{"compound": "CrZrGeO6", "space_group": "P42nm", "system": "at 300 K", "method": "ML-r2SCAN+U", "phonon thermal conductivity parallel to c [W/m-K]": 6.1}
{"compound": "tetragonal NdZn2AgSe4", "space_group": "I-42m", "method": "ML-r2SCAN and r2SCAN+rVV10", "ε_0 − ε_∞": 5.2}